- SrCo2PF8 (P-1, #2): ML-r2SCAN+U spin-orbit-corrected formation energy per atom -2.7 eV per atom
- Zn2GaSi (Pmm2, #25): ML-r2SCAN meta-GGA S-wave velocity VS 2.3 km s⁻¹
- CsK2Hg3SbAs2S9 (P21/c, #14): ML-r2SCAN+rVV10 density 4.6 g cm⁻³
- K3CsMg2Sn2 (Ama2): ML-r2SCAN meta-GGA density 2.7 g cm⁻³